Estimated by a model fitted to DFT

According to estimated r²SCAN+rVV10, the Os(0001)/RhSi(110) interface (remark: this method has passed no lab check, and failed one on pairs that react) has a reversible work per unit area to separate the interface into two free surfaces of 3.89 J/m2.
According to estimated r²SCAN+rVV10, an Ag3Sn(100) [Pmmn]/AgScSe2(10-10) [P-3m1] junction (remark: this method failed a lab check: work of separation) has a work per unit area to separate the interface into two free surfaces of 0.88 J/m2.
At the estimated r²SCAN+rVV10 level, the La(111)/BeAl2O4(100) interface (remark: this method failed a lab check: a work of adhesion's change between two substrates) shows a reversible work per unit area to separate the interface into two free surfaces of 2.46 J/m2.
At the estimated r²SCAN+rVV10 level, a PrB6(111) [Pm-3m]/Ca3VN3(010) [Cmcm] junction (remark: this method failed a lab check: work of separation) shows a work per unit area to separate the interface into two free surfaces of 1.09 J/m2.
According to estimated r²SCAN+rVV10, the AgMg(110)/Si-terminated Mo3Si(110) interface (remark: this method has passed no lab check, and failed one on pairs that react) has a reversible work per unit area to separate the interface into two free surfaces of 2.12 J/m2.
According to estimated r²SCAN+rVV10, a MgB2(0001) [P6/mmm]/SrSn2As2(0001) [R-3m] junction has a work per unit area to separate the interface into two free surfaces of 1.59 J/m2.
At the estimated r²SCAN+rVV10 level, C2/m Ni3Sn4(100) on Pnma PtGe(001) shows a work per unit area to separate the interface into two free surfaces of 2.5 J/m2.
At the estimated r²SCAN+rVV10 level, a Ho(0001) [P6_3/mmc]/PdHg(110) [P4/mmm] junction shows a work per unit area to separate the interface into two free surfaces of 2.98 J/m2.
According to estimated r²SCAN+rVV10, a PtSn2(110) [Fm-3m]/ThIr5(0001) [P6/mmm] junction has a work per unit area to separate the interface into two free surfaces of 3.28 J/m2.
At the estimated r²SCAN+rVV10 level, a Sn(100) [I4_1/amd]/HgCdO2(11-1) [C2/m] junction (remark: this method failed a lab check: work of separation) shows a work per unit area to separate the interface into two free surfaces of 0.96 J/m2.
According to estimated r²SCAN+rVV10, a Ti3Al(0001) [P6_3/mmc]/V2GaC(0001) [P6_3/mmc] junction has a work per unit area to separate the interface into two free surfaces of 5.16 J/m2.
According to estimated r²SCAN+rVV10, a Fe(100) [Im-3m]/PdAs2(100) [Pa-3] junction has a work per unit area to separate the interface into two free surfaces of 2.78 J/m2.
According to estimated r²SCAN+rVV10, a Ba3SiO5(112) [I4/mcm]/Cu3VS4(110) [P-43m] junction has a work per unit area to separate the interface into two free surfaces of 1.2 J/m2.
At the estimated r²SCAN+rVV10 level, a Rb2HgO2(110) [I4/mmm]/AuBr(001) [P4_2/ncm] junction shows a work per unit area to separate the interface into two free surfaces of 0.23 J/m2.
According to estimated r²SCAN+rVV10, an Al(110) [Fm-3m]/V3Si(100) [Pm-3n] junction has a work per unit area to separate the interface into two free surfaces of 3.71 J/m2.
At the estimated r²SCAN+rVV10 level, the Fe(110)/Zr-terminated SrZrO3(010) interface (remark: this method failed a lab check: a work of adhesion's change between two substrates) shows a reversible work per unit area to separate the interface into two free surfaces of 1.71 J/m2.
At the estimated r²SCAN+rVV10 level, a ZrIr3(111) [Pm-3m]/YCu5(10-10) [P6/mmm] junction shows a work per unit area to separate the interface into two free surfaces of 3.82 J/m2.
At the estimated r²SCAN+rVV10 level, a Mo3Ga(111) [Pm-3n]/Rb2PtCl6(111) [Fm-3m] junction (remark: this method failed a lab check: work of separation) shows a work per unit area to separate the interface into two free surfaces of 1.7 J/m2.
At the estimated r²SCAN+rVV10 level, a NaScO2(10-14) [R-3m]/Ca3SiO(100) [Pnma] junction shows a work per unit area to separate the interface into two free surfaces of 0.65 J/m2.
At the estimated r²SCAN+rVV10 level, a VRh3(100) [Pm-3m]/W(110) [Im-3m] junction shows a work per unit area to separate the interface into two free surfaces of 6.33 J/m2.
At the estimated r²SCAN+rVV10 level, a Mg(10-10) [P6_3/mmc]/CoSi(110) [P2_13] junction shows a work per unit area to separate the interface into two free surfaces of 2 J/m2.
According to estimated r²SCAN+rVV10, a VTc(100) [Pm-3m]/BaMg2P2(10-11) [P-3m1] junction (remark: this method failed a lab check: work of separation) has a work per unit area to separate the interface into two free surfaces of 2.08 J/m2.
At the estimated r²SCAN+rVV10 level, a Nb3B4(101) [Immm]/GaSe(0001) [P-6m2] junction (remark: this method failed a lab check: work of separation) shows a work per unit area to separate the interface into two free surfaces of 1.03 J/m2.
At the estimated r²SCAN+rVV10 level, Pm-3m TiRu(100) on P6/mmm YB2(10-11) shows a work per unit area to separate the interface into two free surfaces of 4.04 J/m2.
At the estimated r²SCAN+rVV10 level, Pnma YF3(010) on Pm-3m SrTiO3(110) shows a work per unit area to separate the interface into two free surfaces of 1.43 J/m2.
At the estimated r²SCAN+rVV10 level, a ZrSi(111) [Cmcm]/GeF2(011) [P2_12_12_1] junction (remark: this method failed a lab check: work of separation) shows a work per unit area to separate the interface into two free surfaces of 0.91 J/m2.
According to estimated r²SCAN+rVV10, a Ti3AlN(110) [Pm-3m]/ScGe(010) [Cmcm] junction has a work per unit area to separate the interface into two free surfaces of 3.11 J/m2.
According to estimated r²SCAN+rVV10, a La2GeI2(0001) [R-3m]/GaAs(111)B [F-43m] junction has a work per unit area to separate the interface into two free surfaces of 0.2 J/m2.
According to estimated r²SCAN+rVV10, a TiGe2(010) [Fddd]/Ga4GeO8(20-1) [C2/m] junction (remark: this method failed a lab check: work of separation) has a work per unit area to separate the interface into two free surfaces of 0.74 J/m2.
According to estimated r²SCAN+rVV10, a Pd3S(110) [Cmcm]/Ta(110) [Im-3m] junction has a work per unit area to separate the interface into two free surfaces of 4.64 J/m2.
According to estimated r²SCAN+rVV10, a ScSe(100) [Fm-3m]/NiB(111) [Cmcm] junction has a work per unit area to separate the interface into two free surfaces of 1.89 J/m2.
According to estimated r²SCAN+rVV10, a PrCd(100) [Pm-3m]/CaNb2O4(100) [Pbcm] junction (remark: this method failed a lab check: work of separation) has a work per unit area to separate the interface into two free surfaces of 1.7 J/m2.